crystal & theory & remark & result \\
\hline
melt-quenched amorphous Lu$_2$O$_3$–B$_2$O$_3$–MgO (41.3 mol% Lu$_2$O$_3$, 24 mol% B$_2$O$_3$, 34.7 mol% MgO) & ML-r²SCAN & a learned potential made the glass & ε$_s$ 11 \\
largely disordered ScAg deposited on HfO$_2$, with 4.5 interfacial O atoms per nm² & ML-r²SCAN & a learned potential made the glass; this method failed a lab check & effective work function 3.5 eV \\